# Machine-learning estimates (not calculations)

When RbSr2RuO5 [Immm, orthorhombic] is calculated with ML-DFT-r2SCAN, the average linear thermal expansion coefficient at 300 K is 12 ppm/°C. We ran ML-DFT-r2SCAN on Ta2In3Ge4Rh6 [P63/mmc, hexagonal] and found that its bulk elastic modulus is 162 GPa.